Properties predicted by machine learning for materials that may not exist.

ML-HSE predicts that a vanadium atom occupying a Cd lattice site in ordered Hg0.25Cd0.75Te in P-43m (remark: further charges may be stable) has a transition level above valence band (+1/0) of 0.63 eV.